Values estimated by a neural network for materials that may not exist (not first-principles results)

amorphous Y₁₉.₄Al₉.₁Si₇.₆Ti₁.₉O₆₁.₉ | ML-DFT (r2SCAN) (remark: a learned potential made the glass) | formation energy -3.44 eV per atom
amorphous SiAsTeS (atomic ratio Si:As:Te:S = 16:4:53:27) | ML-r2SCAN+D3 (remark: a learned potential made the glass) | formation energy -0.14 eV per atom
amorphous Al₃₁.₇Si₆.₉O₆₁.₄ | ML-DFT (r2SCAN) (remark: a learned potential made the glass) | formation energy -3.08 eV per atom
amorphous La₂₃.₂Si₆.₉Y₅.₈Sc₂.₇O₆₁.₄ | ML-DFT (r2SCAN) (remark: a learned potential made the glass) | formation energy -3.47 eV per atom